Machine-learning estimates, not calculations

With ML-predicted r2SCAN+rVV10, we obtain for Sb2S3(101) on InTaO4(110) a separation work of 0.41 J/m².
Calculations on FeCo(110) on BaSnO3(100) with ML-predicted r2SCAN+rVV10 (remark: this method failed a lab check: work of separation) yield a separation work of 1.96 J/m².
Calculations on P6/mmm YB2(11-20) on Fd-3m MgAl2O4(110) with ML-predicted r2SCAN+rVV10 (remark: this method failed a lab check: work of separation) yield a separation work of 2.62 J/m².
Calculations on RuAl(110) on rhombohedral GeTe(11-20) with ML-predicted r2SCAN+rVV10 (remark: this method failed a lab check: work of separation) yield a separation work of 2.85 J/m².
With ML-predicted r2SCAN+rVV10, we obtain for B(11-20) on Y2Ti2O7(110) a separation work of 1.81 J/m².
Calculations on LaBi(100) on Ba2ZnAs2(010) with ML-predicted r2SCAN+rVV10 (remark: this method failed a lab check: work of separation) yield a separation work of 0.87 J/m².
Calculations on WB(001) on ZrIr3(100) with ML-predicted r2SCAN+rVV10 yield a separation work of 5.39 J/m².
Calculations on orthorhombic CaSnO3(010) on SrHfO3(010) with ML-predicted r2SCAN+rVV10 yield a separation work of 3.22 J/m².
Calculations on NbB(001) on CoSi2(111) with ML-predicted r2SCAN+rVV10 yield a separation work of 3.44 J/m².
Calculations on V2AlC(0001) on KF(100) with ML-predicted r2SCAN+rVV10 (remark: this method failed a lab check: work of separation) yield a separation work of 0.39 J/m².
With ML-predicted r2SCAN+rVV10, we obtain for Au(111) on MnTe(10-10) (remark: this method failed a lab check: work of separation) a separation work of 0.93 J/m².
Calculations on FePd(101) on AgInS2(101) with ML-predicted r2SCAN+rVV10 (remark: this method failed a lab check: work of separation) yield a separation work of 1.75 J/m².
Calculations on P-3m1 Sb2Te(0001) on Pm-3m TiIr3(111) with ML-predicted r2SCAN+rVV10 yield a separation work of 2.07 J/m².
With ML-predicted r2SCAN+rVV10, we obtain for Ba2PCl(10-14) on HfSiO4(110) a separation work of 0.62 J/m².
Calculations on Li(110) on HfSi2(111) (C49 structure) with ML-predicted r2SCAN+rVV10 (remark: this method has passed no lab check, and failed one on pairs that react) yield an ideal work of separation (W_sep) of 2.06 J/m².
With ML-predicted r2SCAN+rVV10, we obtain for P42/mnm TaO2(110) on Fm-3m Rb2O(110) (remark: this method failed a lab check: work of separation) a separation work of 1.48 J/m².
With ML-predicted r2SCAN+rVV10, we obtain for ZrSi(111) on Nb4O5(101) a separation work of 2.48 J/m².
With ML-predicted r2SCAN+rVV10, we obtain for SrAg5(0001) on LaSn3(111) a separation work of 1.66 J/m².
Calculations on NiAl(110) on Ni(110) with ML-predicted r2SCAN+rVV10 yield a separation work of 3.87 J/m².
Calculations on TaP(001) on TiC(100) with ML-predicted r2SCAN+rVV10 yield a separation work of 3.63 J/m².
Calculations on Cmcm LaRh(010) on Pnma CaSnO3(010) with ML-predicted r2SCAN+rVV10 (remark: this method failed a lab check: work of separation) yield a separation work of 3.24 J/m².
With ML-predicted r2SCAN+rVV10, we obtain for CoB(001) on Sr3SnO(100) a separation work of 2.37 J/m².
Calculations on Sr2Ge(100) on Ta2O5(111) with ML-predicted r2SCAN+rVV10 yield a separation work of 1.38 J/m².
With ML-predicted r2SCAN+rVV10, we obtain for NbRu(110) on NbPd3(001) a separation work of 5.24 J/m².